Estimates, from a fitted model

# ML-estimated atomic volume [Å³]
Na₂Lu₂GeSeO₉ 12.77
P₂W₂S 15.21
TmInGe₂O₇ 12.81
KNdMgWO₆ 12.61
SrCo₂P₂H₄O₁₀ 10.06
Fe₂Sb₂S₇ 20.8
Sc₅AlSe₅ 20.9
Cu₂Ni 11.40